Estimates, from a fitted model

Columns: ML-estimated band-gap energy [electron volts]; ML-estimated ion-clamped dielectric constant; ML-estimated highest zone-centre phonon frequency [cm⁻¹]
KNi2Cl5: 3.2, 3.10, 350
LiNbS4Zn: 2.0, 6.4, 447
Zn0.97Mn0.03S: 3.6, 5.2, 320
K6ZnSe4: 2.8, 3.53, 208
BaRu0.4Fe0.6O3: 1.0, 6.8, 698
Y3GaSe6: 2.0, 6.6, 259
Bi2O0.3Te2.7: 0.23, 31.0, 211
H4C2N3F: 5.4, 2.47, 3478
I0.9In0.1: 1.5, 6.5, 208
Zn0.55Mn0.45Ga2Se4: 2.4, 6.5, 286
Zn4Cu5Te2.4S0.6O18: 2.6, 3.72, 916
Dy2Sn4SO14: 4.1, 3.46, 993
BeSiSb2: 1.2, 11.6, 510
Zn0.7S0.8Ga0.3P0.2: 2.8, 6.0, 394
Zn0.2Mg0.8Sc2S4: 2.7, 5.6, 386
Zn0.88Mn0.12S: 3.4, 5.4, 346
Cs3Ge0.7Hf1.3P5Se18: 1.9, 5.3, 478
Ba1.6758Sr0.0882H2.529I: 3.1, 4.34, 879
Ag0.5Na0.5InSeS: 1.8, 5.6, 312
SiSb0.95Mg0.05: 1.1, 14.8, 416
RbCr0.5Sc0.5S2O6: 3.0, 2.84, 1112
Bi3ScTe6: 0.27, 24.3, 178
Li0.2Cu1.8ZnSnS4: 1.5, 7.1, 404
Ag6As0.4P0.6Se5Br: 1.4, 7.2, 356
Na1.2Y0.16Nb0.84Cl6: 2.9, 3.26, 375
Sr0.95Ba0.05TiO3: 3.3, 5.3, 602
Gd3Sc13O24: 5.9, 4.25, 701
LuIn3S5.52N0.48: 1.9, 6.6, 462
Hf0.43Ti0.57Se2: 0.26, 13.2, 276
Cs0.2Tl0.8InTe2: 0.9, 9.9, 183
K0.2Na0.8MgP (F-43m, no. 216): 1.9, 5.9, 334
Fe7Nb0.75Ta0.25O12: 2.0, 6.1, 737